Estimates, from a fitted model

Sample: Li3NpF7. Known ML-estimated average atomic volume: 11.16 Å³. Here we consider ThH6SeN4, which has an ML-estimated atomic volume of 11.08 Å³.